| Formula | Space group | Theory | Resistivity times mean free path along best axis [×10⁻¹⁶ Ω m²] |
|---|---|---|---|
| NiRh6Ga | I4/mmm, no. 139 | ML-r2SCAN | 9.1 |
| As2P3H4Ru3Rh6 | P3m1, no. 156 | ML-r2SCAN | 16.3 |
| Sr4PdZn | C2/c | ML-r2SCAN | 27.9 |
| Mg4Al8ZnGa3Pt | Pm, no. 6 | ML-r2SCAN | 13.1 |
| Ni40Sb3As10H2 | P-42m, no. 111 | ML-r2SCAN | 13.3 |
| Bi8P3Te3S | R-3m | ML-r2SCAN+rVV10 | 30.9 |
| Y5MgIr6 | Immm, no. 71 | ML-r2SCAN | 13.9 |
| TaYAs4 | Immm, no. 71 | ML-r2SCAN | 23.6 |
| Bi4RhSe | C2/m, no. 12 | ML-r2SCAN+rVV10 | 23.6 |
| SrMgPt | Pnma | ML-r2SCAN | 19.5 |
| AlPtAgSn2 | P4/nmm | ML-r2SCAN | 12.7 |
| Ca2MgFeO6 | Cmcm, no. 63 | ML-r2SCAN | 32.0 |
| BaMg2Ag4Ga | R-3m | ML-r2SCAN | 12.6 |
| Mg2Zr3Ga | Pmm2, no. 25 | ML-r2SCAN | 13.0 |
| Co2Ag | C2/m | ML-r2SCAN | 8.2 |
| Y8BTe2Se3O2 | R-3m, no. 166 | ML-r2SCAN+rVV10 | 26.6 |